crystal, symmetry, functional, estimated band gap [eV]
triclinic ordered Rb₀.₅K₀.₅CoCl₄, P1̄, ML-HSE06, 2.58
monoclinic hafnium zirconium sulfide (Hf₂ZrS₆), C2/m, ML-HSE06, 1.74
orthorhombic MnVP₃O₁₁, Pmm2, ML-HSE06, 1.95
orthorhombic C₁₂H₁₂Br₂CdN₄O₆, Fdd2, ML-HSE06, 3.48
monoclinic PbBiHfO₄Cl, P2₁/c, ML-DD-r2SCANH with spin-orbit coupling, 3.55
orthorhombic CsRbZnSn intermetallic, Ama2, ML-HSE06, 0.79
orthorhombic lithium chromium oxide (Li₆Cr₂O₇), Pnnm, ML-GW (G0W0@r2SCAN), 2.98
orthorhombic Ca₈Ga₄NiP₁₄Pt₇Rh₉, Amm2, ML-HSE06, 0.00